Machine-learning estimates, not calculations

## Cu2ZnSnSe4(100)/NiO(100)
surrogate r2SCAN+rVV10 results
work of separation per unit area: 0.6 J/m^2

## Co2AlSi2(01-11)/LaCd(100)
surrogate r2SCAN+rVV10 results
work of separation per unit area: 2.8 J/m^2

## MoP(0001)/Nb2O5(100)
surrogate r2SCAN+rVV10 results
remark: this method failed a lab check: work of separation
work of separation per unit area: 2.6 J/m^2

## I4/mmm Ca4Bi2O(001) on Fm-3m LiI(100)
surrogate r2SCAN+rVV10 results
work of separation per unit area: 0.3 J/m^2

## SrTl(111)/PrMg(111)
surrogate r2SCAN+rVV10 results
work of separation per unit area: 2 J/m^2

## TiIr3(100)/Bi2GeTe4(0001)
surrogate r2SCAN+rVV10 results
remark: this method failed a lab check: work of separation
work of separation per unit area: 2 J/m^2

## TiGa3(112)/V6Si5(010)
surrogate r2SCAN+rVV10 results
work of separation per unit area: 3.3 J/m^2

## cubic NbN(100)/KAlF4(001)
surrogate r2SCAN+rVV10 results
remark: this method failed a lab check: work of separation
work of separation per unit area: 0.2 J/m^2

## Pmc21 AlGaN2(010) [wurtzite (10-10)] on R-3c TeO3(01-12)
surrogate r2SCAN+rVV10 results
work of separation per unit area: 1.8 J/m^2

## Fd-3m ZrMo2(110) on P21/c La2Si2O7(011)
surrogate r2SCAN+rVV10 results
remark: this method failed a lab check: work of separation
work of separation per unit area: 1.7 J/m^2

## I4/mcm Mo5Si3(110) on P-4m2 AlInP2(100) [zincblende (110)]
surrogate r2SCAN+rVV10 results
remark: this method failed a lab check: work of separation
work of separation per unit area: 2.6 J/m^2

## P-3m1 Sm2O2Se(01-11) on F-43m CdTe(110)
surrogate r2SCAN+rVV10 results
work of separation per unit area: 0.4 J/m^2

## SrSn2As2(0001)/MgO2H2(0001)
surrogate r2SCAN+rVV10 results
remark: this method failed a lab check: work of separation
work of separation per unit area: 0.2 J/m^2

## ScSb(100)/Li3TaO4(001)
surrogate r2SCAN+rVV10 results
remark: this method failed a lab check: work of separation
work of separation per unit area: 1.1 J/m^2

## Ti5Si4(100)/TiGe2(010)
surrogate r2SCAN+rVV10 results
work of separation per unit area: 2.7 J/m^2

## Pm-3m TaIr3(110) on Im-3m Fe(110)
surrogate r2SCAN+rVV10 results
work of separation per unit area: 5 J/m^2

## ZnSe(100)/SrZnF4(001)
surrogate r2SCAN+rVV10 results
work of separation per unit area: 0.8 J/m^2

## Nb(110)/Al(100)
surrogate r2SCAN+rVV10 results
work of separation per unit area: 4.1 J/m^2

## Cd(0001)/CoGa(110)
surrogate r2SCAN+rVV10 results
work of separation per unit area: 1.8 J/m^2

## Pm-3m Ni3Si(111) on Pnma Co2Si(101)
surrogate r2SCAN+rVV10 results
work of separation per unit area: 4.5 J/m^2

## Fm-3m PbTe(100) on R3m MoS2(0001)
surrogate r2SCAN+rVV10 results
work of separation per unit area: 0.4 J/m^2

## Re(0001) on a Sr-terminated SrSnO3(010) substrate
surrogate r2SCAN+rVV10 results
remark: this method failed a lab check: a work of adhesion's change between two substrates
interface separation energy: 1.1 J/m^2

## LiTl(111)/TiAl3(112)
surrogate r2SCAN+rVV10 results
work of separation per unit area: 1.5 J/m^2

## Y(0001) on a LiYF4(101) substrate
surrogate r2SCAN+rVV10 results
remark: this method failed a lab check: a work of adhesion's change between two substrates
interface separation energy: 0.9 J/m^2

## P4/mmm CoPt(101) on Pm-3m ThTe(111)
surrogate r2SCAN+rVV10 results
work of separation per unit area: 3.5 J/m^2

## ZnAl2O4(110)/KBr(110)
surrogate r2SCAN+rVV10 results
work of separation per unit area: 0.6 J/m^2

## MnO2(100)/As2S3(010)
surrogate r2SCAN+rVV10 results
work of separation per unit area: 0.5 J/m^2

## TbMg(110)/Ba2ZnO3(001)
surrogate r2SCAN+rVV10 results
remark: this method failed a lab check: work of separation
work of separation per unit area: 1.2 J/m^2

## Hf2Si(101)/PrOI(001)
surrogate r2SCAN+rVV10 results
remark: this method failed a lab check: work of separation
work of separation per unit area: 0.5 J/m^2

## Pbam Ru5Si3(110) on Fm-3m AgCl(110)
surrogate r2SCAN+rVV10 results
remark: this method failed a lab check: work of separation
work of separation per unit area: 1.9 J/m^2

## Ir(110)/SnNb2O6(11-1)
surrogate r2SCAN+rVV10 results
remark: this method failed a lab check: work of separation
work of separation per unit area: 1.7 J/m^2

## I4/mcm BaTe2(101) on I-42d MgGeAs2(100)
surrogate r2SCAN+rVV10 results
work of separation per unit area: 0.9 J/m^2